Predictions of a model fitted to DFT for materials that may not exist (not first-principles results).

ML-r2SCAN+rVV10 run on Al(111) on LaScO3(100) (orthorhombic perovskite structure) (remark: this method failed a lab check) finished: W_adh (upper limit 2 × metal surface energy) = 1.25 J/m2
ML-r2SCAN+rVV10 run on Ga(010) bonded to TaB(111) (remark: this method failed a lab check) finished: W_adh (upper limit 2 × metal surface energy) = 2.65 J/m2
ML-r2SCAN+rVV10 run on Fe(110) bonded to Ta3N5(110) (remark: this method failed a lab check) finished: W_adh (upper limit 2 × metal surface energy) = 2.43 J/m2
ML-r2SCAN+rVV10 run on Au(111) bonded to ZrSi(210) (remark: this method failed a lab check) finished: W_adh (upper limit 2 × metal surface energy) = 2.48 J/m2
ML-r2SCAN+rVV10 run on Os(0001) bonded to Nb-terminated Nb2AlC(0001) (remark: this method failed a lab check) finished: W_adh (upper limit 2 × metal surface energy) = 6.1 J/m2
ML-r2SCAN+rVV10 run on Cd(0001) bonded to LaAlO3(11−20) (remark: this method failed a lab check) finished: W_adh (upper limit 2 × metal surface energy) = 0.63 J/m2
ML-r2SCAN+rVV10 run on Nb(110) bonded to BaO-terminated BaTiO3(001) (remark: this method failed a lab check) finished: W_adh (upper limit 2 × metal surface energy) = 1.03 J/m2
ML-r2SCAN+rVV10 run on Pt(001) bonded to ReO3(110) (remark: this method failed a lab check) finished: W_adh (upper limit 2 × metal surface energy) = 0.80 J/m2
ML-r2SCAN+rVV10 run on W(110) bonded to RhSi(001) (remark: this method failed a lab check) finished: W_adh (upper limit 2 × metal surface energy) = 4.34 J/m2
ML-r2SCAN+rVV10 run on Cr(110) bonded to MoO2(−101) (remark: this method failed a lab check) finished: W_adh (upper limit 2 × metal surface energy) = 3.18 J/m2
ML-r2SCAN+rVV10 run on Pt(001) on BaWO4(001) (scheelite structure) (remark: this method failed a lab check) finished: W_adh (upper limit 2 × metal surface energy) = 0.80 J/m2
ML-r2SCAN+rVV10 run on Li(110) bonded to ThO2(111) (remark: this method failed a lab check) finished: W_adh (upper limit 2 × metal surface energy) = 0.82 J/m2